Machine-learning estimates, not calculations

## 3C-SiC (F-43m), 1NN complex of O substituting for C with substitutional Cl on the C site
estimated HSE06 results
binding energy with the Fermi level at mid-gap: -0.79 eV

## corundum (Al2O3), Cu on Al's site next to W on Al's site
ML-HSE06 results
charge-conserving binding energy for Cu_Al(-2) + W_Al(-2) → Cu_Al–W_Al(-4): -1.04 eV